Estimates for ideal, clean interfaces

When hexagonal K₃Bi(101̄0) on top of cubic Mg₂Sn(111) is calculated with surrogate r²SCAN+rVV10, the work of separation is 0.5 J/m².

When L12 VRh₃(100) on top of hcp Lu(101̄0) is calculated with surrogate r²SCAN+rVV10, the work of separation is 4.7 J/m².

When orthorhombic Ba₃P₄(010) on top of rhombohedral InSe(0001) is calculated with surrogate r²SCAN+rVV10, the work of separation is 0.4 J/m².

When cubic ZnSe(100) on top of hexagonal ZnS(101̄0) [4H polytype] is calculated with surrogate r²SCAN+rVV10, the work of separation is 0.6 J/m².